Surrogate-model predictions

crystal, method, remark, W_sep [J/m²]
P4/mmm TiAlN2(110) [rock salt (100)] on top of Cmcm ZrSi2(010), estimated r2SCAN+rVV10, -, 1.95
Fm-3m InTe(100) on top of P6/mmm LaGa2(10-12), estimated r2SCAN+rVV10, -, 1.56
Cmcm Hf3AlN(010) on P-3m1 MgCl2(0001), estimated r2SCAN+rVV10, this method failed a lab check: work of separation, 0.34
C2/m CuAl(10-1) on top of P-3m1 Sm2O2S(01-11), estimated r2SCAN+rVV10, this method failed a lab check: work of separation, 1.2